Compound, Symmetry, Theory, Hole mass (in the ab plane) [m_e]
RaBa2Y6O12, "P-6, no. 174", ML-r²SCAN, 8.8
AuAlSe2, I-42d, ML-r²SCAN, 0.91
CaGe3Te4, "P4/mmm, no. 123", ML-r²SCAN+rVV10, 0.090
AgNbF6, "R-3, no. 148", ML-r²SCAN, 9.2
KTlMgF6, "P-31c, no. 163", ML-r²SCAN+rVV10, 19.8
AsF3 (trifluoroarsine), "R-3, no. 148", ML-r²SCAN+rVV10, 3.13
ordered Cs0.5Rb0.5SnSb, "P3m1, no. 156", ML-r²SCAN+rVV10, 0.64
Sr3SbAs, P63/mmc, ML-r²SCAN+rVV10, 0.74
La3GeN3Se2, R-3, ML-r²SCAN, 2.44
GaF3 (gallium(III) fluoride), "R-3c, no. 167", ML-r²SCAN, 7.2
ordered Rb1.5Cs0.5ZnH4, "P-3m1, no. 164", ML-r²SCAN, 2.65
Ba2HfO2S2, "I4/mmm, no. 139", ML-r²SCAN, 0.83
CsTlNbF6, "P-31c, no. 163", ML-r²SCAN, 23.7
ordered ZnSe0.8S0.2, "R3m, no. 160", ML-r²SCAN, 0.59
RbTlRe2O8, "P-3m1, no. 164", ML-r²SCAN+rVV10, 3.2
LiBa3PaO6, "R-3c, no. 167", ML-r²SCAN, 3.7